ML-r2SCAN+rVV10 predicts that ordered GaI₂.₅Cl₀.₅ in Pm has an energy separation to the next conduction band of 0.2 eV.
ML-r2SCAN+rVV10 gives MgZn₂Se₃ in Imm2 an energy separation to the next conduction band of 1.4 eV.